formula, symmetry, method, remark, result
Sn7Nb21BaTeI50, R-3m, ML-r2SCAN+rVV10 and r2SCAN, -, Froehlich coupling parameter of the electron polaron 1.48
Ta3PoI7, P3m1, ML-r2SCAN+rVV10 shifted to the HSE06 gap, -, refractive index perpendicular to the c axis at 589 nm 3.11
Pt6Ag6InY4, F-43m, ML-r²SCAN, -, reflectance at 633 nm 58.7 %
AgPt2Pd4, R-3m, ML-r²SCAN, -, crystal density 14.3 g cm⁻³
AuZn2Al5, I4/mmm, ML-r²SCAN, -, bulk-to-shear modulus ratio 2.88
In2MgTe3Se, P1, ML-r2SCAN+rVV10 and r2SCAN, -, "max. e31,f (clamped film) 0.188 C/m²"
interface between Y(0001) and Pt-terminated delafossite-structured PtCoO2(0001), -, ML-r2SCAN+rVV10, this method failed a lab check, Young contact angle θ_Y 0 degrees
PbLa2H2, I4/mmm, ML-r²SCAN, -, reflectance at 450 nm 43.5 %
Ti3BN4, C2/c, ML-r²SCAN, -, mean atomic volume 8.86 Å^3/atom
HfBaSe3, C2/m, ML-r2SCAN shifted to the HSE06 gap with spin–orbit coupling, -, optical birefringence at 589 nm 0.38
HfPd8Ga2, C2/m, ML-r²SCAN, -, N(E_F) including spin-orbit coupling 0.443 per eV per atom
CdMg4Ca9Br28, P-1, ML-r2SCAN shifted to the HSE06 gap with spin–orbit coupling, -, 589 nm refractive index 1.85